Surrogate-model predictions

With ML-estimated HSE06, we obtain for Al in place of one Hf atom paired with a Sr_Hf substitution in monoclinic HfO2 (P21/c) (remark: shallow levels aren't counted) a 0/-1 level below the conduction band minimum of 4.89 eV.